Rough figures, taken from calculations and perturbed at random.

Entry for B replacing Al or Ga at the interface of AlAs grown on GaAs(001) (1.56×10¹⁴ per cm²): approximate HSE06 partition energy (inside AlAs less inside GaAs) = 0.2 eV.
In this work, the metastable transition level above valence band (+4/+3) for a pair made of an O vacancy defect and an O vacancy defect in α-BeO (remark: v_O–v_O(+4) may not be converged) at the approximate HSE06 level is about 2.73 eV.
The approximate PBE0 prediction for the transition level above valence band (-1/-2) of a pair made of a substitutional C impurity at the Al site and a substitutional Zn impurity at the Al site in sapphire (Al₂O₃) is about 6.00 eV.
Q: What is the approximate HSE06 binding energy (positive if they attract) (between neutral defects) for Ti on Hf's site next to interstitial H in HfSiO4 (I41/amd)? A: about 3.65 eV.
Modelling Al0.125Ga0.875N/AlN on AlN(0001) (remark: this method failed a lab check: barrier for holes) with approximate HSE06 + spin-orbit coupling, one finds that the hole barrier from the first layer into the second is about 0.85 eV.
The short answer is that the approximate r2SCAN segregation energy per defect for the Mo Σ3(112) CSL boundary with O solute in interstitial void no. 1 (2-fold simulation cell) is -1.54 eV.
The binding energy (positive if they attract) (between neutral defects) for a pair made of substitutional Mg and substitutional S in C (#227), according to approximate HSE06, is about 7.24 eV.
What does approximate HSE06 give for the binding energy (positive if they attract) (between neutral defects) of a pair made of a substitutional Sn impurity at the Ga site and a Ga vacancy defect in β-Ga₂O₃ (#12) (remark: Sn_Ga–v_Ga can rearrange into a lower defect; v_Ga can rearrange into a lower defect)? about 3.5 eV.
For the transition level above valence band (+6/+4) of a pair made of a substitutional N impurity at the O site and F at an interstitial site in baddeleyite (ZrO₂) (remark: N_O–F_i(+6) can rearrange into a lower defect; the host may rearrange around N_O–F_i(+6); N_O–F_i(+6) may not be converged; N_O–F_i(+4) can rearrange into a lower defect; the host may rearrange around N_O–F_i(+4); N_O–F_i can rearrange into a lower defect), approximate PBE0 yields about 1.6 eV.
The entry for InP/In0.4375Al0.3125Ga0.25As on InP(001) records the approximate HSE06 + spin-orbit coupling electron barrier from the first layer into the second as 0.3 eV.
Approximate HSE06 + spin-orbit coupling electron barrier from the first layer into the second for Si0.5625Ge0.4375/Si0.03125Ge0.96875 on Si0.25Ge0.75(001): 0.3 eV.
With the approximate HSE06 functional, the binding energy (positive if they attract) (La_Hf(-1) + S_O(+6) → La_Hf–S_O(+5)) for a pair made of a substitutional La impurity at the Hf site and a substitutional S impurity at the O site in monoclinic HfO₂ (remark: La_Hf–S_O(+5) may not be converged; the host may rearrange around La_Hf–S_O(+5); the host may rearrange around S_O(+6); S_O(+6) may not be converged; a level of La_Hf–S_O may be missing) works out to 2.02 eV.
Here the hole barrier for the tantalum carbide/gallium nitride (10-10) metal-semiconductor junction (remark: this method failed its lab check) is given by approximate r2SCAN with HSE06 band edges as about 2.51 eV.
Turning to an interfacial Sb_Ge or Sb_Si defect in the Si₀.₅Ge₀.₅/Si(110) heterostructure (1.19×10¹⁴ per cm²) (remark: the alloy is an ordered stand-in), the approximate HSE06 segregation energy (from the interior of Si) amounts to 0.05 eV.
